We used a machine-learned model to estimate what the named method would give for every value below; these are not calculations or measurements. Some random noise has been added.

For the interface segregation energy for interstitial Zr at the junction of Pd and Si(110) (remark: an idealized interface), the estimated r2SCAN value is about -2.86 eV.
Density functional theory with estimated r2SCAN+rVV10 puts the relaxed work of separation (cost per unit area of detaching the film, with the impurity on the more favourable face) for Rh(001)/LaScO3(100) (orthorhombic perovskite structure) with 8.7e14 atoms/cm² of O between film and substrate (remark: this method failed a lab check: a work of adhesion's change between two substrates) at 1.8 J/m².
The estimated HSE06 result for the defect-pair binding energy (all species neutral, positive for attraction) of SiGe, ordered as zinc blende (the real alloy is random) containing a single P atom replacing Ge and Cd substituting for Si as nearest neighbours is 1.88 eV.
Within the estimated r2SCAN approximation, the relaxed separation work for Ta(110) bonded to HfO2(001) (tetragonal zirconia structure) with P at a coverage of 0.50 ML in between (remark: not checked against measurements) takes the value 0.14 J/m2.
Our estimated HSE06 estimate of the pair dissociation energy (energy needed to split the neutral pair into isolated neutral defects) for silicon containing substitutional F on the Si site and the Au_i defect as nearest neighbours is 3.67 eV.
The estimated HSE06 prediction for the binding energy (cost of moving the two defects far apart, all species neutral) of the nearest-neighbour configuration of a single Cr interstitial and the Zr-on-Ti substitution in TiO2 (I41/amd) is 0.7 eV.
Using estimated r2SCAN, we find that the work of separation (relaxed separated slabs minus the joined interface, per unit area, with the impurity on its preferred side) for a film of Cr(110) on NbB(111) (CrB structure) with 4.9 atoms of S per square nanometre at the interface (remark: not checked against measurements) is about 2.0 J/m2.
Density functional theory with estimated HSE06 puts the binding energy (separated minus paired, all defects neutral) for interstitial Zn in the first coordination shell of Ba substituting for Ga in GaP (F-43m) at 2.7 eV.
Estimated r2SCAN+rVV10 puts the interfacial work of separation (both surfaces relaxed, impurity retained by the one that binds it more strongly) for a layer of Cu(001) on a substrate of aluminium diboride-type MgB2(10-11) with 8.7 atoms/nm² of C sandwiched between them (remark: this method has passed no lab check, and failed one on pairs that react) at about 1.6 J/m2.
